Values estimated by a neural network for materials that may not exist.

Compound; Space group; System; Functional; Remark; Result
Pb(111)/wolframite-type InTaO4(010) interface; -; -; ML-r2SCAN+rVV10 with HSE06 band edges; -; electron barrier 1.93 eV
Ta5Hf; C2/m; (310) surface; ML-DFT (r2SCAN); -; surface energy 2.44 J/m²
V3Si4; P-4m2, No. 115; -; ML-DFT (r2SCAN); -; resistivity at 300 K 50 μΩ cm
largely disordered Ba3V on amorphous HfSiO4 with 2 O/nm² between them; -; -; ML-DFT (r2SCAN); a learned potential made the glass; unrelaxed work of separation 2.71 J/m²
amorphous (SiO2)0.605(B2O3)0.235(TiO2)0.16; -; -; ML-r2SCAN+rVV10; a learned potential made the glass; Young's modulus 46.1 GPa
(10-2) Cd2O3 surface; P21/c, No. 14; from the bulk band edges; ML-hybrid DFT (HSE06); -; ionization potential 6.27 eV
GaNiMgSr; P-3, No. 147; -; ML-DFT (PBEsol); -; resistivity at 300 K 28.3 μΩ cm
TiS2 contact to single-layer ZrS3; -; -; ML-r2SCAN+rVV10; -; unrelaxed work of separation 0.27 J/m²
Al2O3/crystalline Nb3Zr interface; -; -; ML-DFT (r2SCAN); "a learned potential made the glass; this method failed a lab check"; effective work function 3.80 eV
amorphous (SiO2)0.93(GeO2)0.07; -; -; ML-r2SCAN+rVV10; a learned potential made the glass; density 2.31 g/cm³
BiCa5As2; I4/mcm, No. 140; -; ML-r2SCAN+rVV10; -; estimated band gap 0.00 eV
single-layer WSe2 covered by Ga0.6Sc0.4O1.5; -; -; ML-r2SCAN with hybrid band edges; "a learned potential made the glass; this method failed a lab check"; electron barrier 0.57 eV
Sr2ZnN2(001) [I4/mmm]/OsAl2(001) [I4/mmm] stack; -; -; ML-r2SCAN+rVV10 with HSE06 band edges; -; valence offset (film less substrate) -0.71 eV
amorphous (Ga2O3)0.802(SiO2)0.198; -; -; ML-DFT (r2SCAN); a learned potential made the glass; static dielectric constant 10.2
LaPtGe2; Cmcm; neutral Ge vacancy, Ge-rich; ML-DFT (r2SCAN); -; defect formation energy 1.34 eV
U2AcRb3Te6; P21/c, No. 14; -; ML-r2SCAN+rVV10; -; shear modulus 15.1 GPa